Machine-learning estimates, not calculations

We ran ML-estimated r²SCAN+rVV10 on I41md NbP(001) on P63/mmc MoSe2(0001) (remark: this method failed a lab check: work of separation) and found that its ideal work of separation is 1.6 J/m^2.
When P6/mmm CoSn(20-21) on P63/mmc Hf(10-10) is calculated with ML-estimated r²SCAN+rVV10, the ideal work of separation is 3.6 J/m^2.
We ran ML-estimated r²SCAN+rVV10 on BaSiO3(001) [P2_12_12_1] on top of LaGaO3(110) [Pnma] and found that its ideal work of separation is 1.1 J/m^2.
When I4/mmm Na2HgO2(110) on Pnma AlO2H(100) is calculated with ML-estimated r²SCAN+rVV10, the ideal work of separation is 0.6 J/m^2.
We ran ML-estimated r²SCAN+rVV10 on Pnma BaCeO3(001) on R-3m KBiS2(10-14) and found that its ideal work of separation is 0.7 J/m^2.
When Mo(110) [Im-3m] on top of RbSmSe2(10-11) [R-3m] is calculated with ML-estimated r²SCAN+rVV10 (remark: this method failed a lab check: work of separation), the ideal work of separation is 1.2 J/m^2.
We ran ML-estimated r²SCAN+rVV10 on P63/mmc Er(10-10) on Pm-3m YZn(111) and found that its ideal work of separation is 2.5 J/m^2.
We ran ML-estimated r²SCAN+rVV10 on R-3m Sb(0001) on R-3c Ga2O3(01-12) (remark: this method failed a lab check: work of separation) and found that its ideal work of separation is 0.5 J/m^2.